Machine-learning estimates, not calculations

According to ML-predicted r2SCAN+rVV10, IrGe4 (10-10)/CoSn2 (101) has an interface separation energy of 1.7 J/m^2. According to ML-predicted r2SCAN+rVV10, Na2HgO2 (001)/K2PtCl4 (001) has an interface separation energy of 0.3 J/m^2. According to ML-predicted r2SCAN+rVV10, hexagonal CdS (10-10)/Ba2NF (0001) has an interface separation energy of 0.9 J/m^2. According to ML-predicted r2SCAN+rVV10, fcc Co (111)/Ti3O (0001) has an interface separation energy of 5.3 J/m^2.